Mn3CoGe2 (010) (Ibam) / ML-RPBE / hydrogen adsorption energy calculated with the RPBE functional: 0.31 eV
Al4Cu15Ni15Ag24As4 (010) (P2/m) / ML-DFT-r2SCAN / r2SCAN-calculated adsorption energy E_ads for CO: -0.80 eV
VAu3 (101) (P4/mmm) / an ML model of the study of adsorption in HSE06 (starting from r²SCAN's structures) / energy of adsorption of OH from the Heyd–Scuseria–Ernzerhof (HSE06) functional: -0.66 eV
Rh5Pt6Co4 (0001) (P-3m1) / an ML model of the study of adsorption in HSE06+D4 (starting from r²SCAN's structures) / HSE06-D4 adsorption energy of H2O: -0.46 eV